Every entry in this file is a machine-learned estimate of what the listed functional would return, not a calculated or measured result. Some random noise has been added.

In the surrogate r2SCAN+rVV10 description of Cu(001) on W5Si3(101) (W5Si3 structure) with C at a coverage of 0.88 ML trapped beneath the film (remark: this method has passed no lab check, and failed one on pairs that react), the relaxed separation work (lower of the values for leaving the impurity on the film or on the substrate) is 2.4 J/m2.
Within surrogate HSE06, the binding energy (neutral pair relative to its separate neutral parts, positive if bound) for the nearest-neighbour configuration of an interstitial F atom and Au at a site normally held by B in cubic BN comes to 1.23 eV.
We report the surrogate HSE06 binding energy for a defect pair in WSe2 (P63/mmc) with B on the W sublattice next to Au on the W sublattice (remark: all defects neutral) as 1.09 eV.
For a substitutional Sb atom at the interface of amorphous AlO1.29N0.14 on Si(001) (remark: an idealized interface; a learned potential made the glass), surrogate r2SCAN gives the interfacial segregation energy (energy at the preferred interface site, taking the semiconductor interior as zero) as about -0.8 eV.
For the segregation energy of an interface between Sb and Si(110) containing Be on the Si sublattice (remark: an idealized interface), surrogate r2SCAN yields -1.10 eV.
Result for Ga substituting for Mo paired with an added H atom on top of the layer at nearest-neighbour distance in monolayer MoSe2, surrogate HSE06 level, defect binding energy (pair and separate parts all uncharged, positive means bound): 1.7 eV.
Property: complex binding energy (sum of the two neutral formation energies minus that of the neutral pair); system: the nearest-neighbour configuration of an interstitial Hf atom and substitutional O in Ge (Fd-3m); surrogate HSE06 value: 3.3 eV.
For reference, the surrogate r2SCAN relaxed interfacial work of separation for an overlayer of In(101) on tungsten carbide-type MoC(10-11) with 10.9 atoms/nm² of P at the buried interface (remark: not checked against measurements) is 0.2 J/m2.
For the nearest-neighbour pair of the Mg_Si substitutional defect and vanadium occupying one Si site in silicon, the binding energy (drop in energy from two distant neutral defects to one neutral pair) at the surrogate HSE06 level of theory is about 2.23 eV.
Within surrogate r2SCAN, the bulk-to-interface transfer energy (dopant energy at the best interface site minus that in the semiconductor) for substitutional Si at the interface between ZrSi (FeB type) and Ge(001) (remark: an idealized interface) comes to -0.2 eV.
For reference, the surrogate r2SCAN bulk-to-interface segregation energy for one Fe atom in an interstitial position sitting between the V3Ge film and the Si(111) surface (remark: an idealized interface) is about -3.18 eV.
In surrogate r2SCAN, the film-substrate work of separation (including relaxation, with the impurity remaining on the surface where it is more stable) associated with an overlayer of Pt(001) on PtCoO2(01-12) (delafossite structure) with O at an areal density of 7.2 nm^-2 at the buried interface (remark: not checked against measurements) is 1.7 J/m2.
